Within an ML model of a dielectric-dependent hybrid + SOC, KTa0.25Nb0.75O3/PbTiO3 on SrTiO3(001) (remark: this method failed a lab check) is found to have a barrier height for holes going from KTa$_{0.25}$Nb$_{0.75}$O$_3$ to PbTiO$_3$ of -1.2 eV. Within ML-r2SCAN with HSE06 band edges, Mg$_{Si}$ in BeSiAsP (Cc) (remark: further charges may be stable) is found to have an E(1+/0) - E$_{VBM}$ of 0.1 eV. Bi$_2$GaZrVO$_9$ (Cmmm) was studied in ML-r2SCAN+rVV10, where its m$_h$* equals 1.3 mₑ. Within ML-r2SCAN with HSE06 band edges, LuSi on c-BN(110) (remark: this method failed a lab check) is found to have an n-type Schottky barrier of 2.9 eV. Within ML-r2SCAN+rVV10, BaLaAgTe$_3$ (Cmcm) (remark: without LO-TO splitting) is found to have a highest Γ-point phonon frequency of 143 1/cm. La4N2S3 (C2/m) was studied in ML-r2SCAN, where its shear modulus μ equals 30 GPa. the junction between GaAs$_{0.0625}$P$_{0.9375}$ and GaAs$_{0.5625}$P$_{0.4375}$, strained to GaP (001) was studied in ML-HSE06 + SOC (remark: this method failed a lab check), where its barrier height for holes going from GaAs$_{0.0625}$P$_{0.9375}$ to GaAs$_{0.5625}$P$_{0.4375}$ equals -0.4 eV. Within ML-r2SCAN, CuAlHf2N4 (P3m1) (temperature: 300) is found to have a mean κ$_{lat}$ at 300 K with no phonon–isotope scattering (r2SCAN phonon BTE) of 11 W/(m K).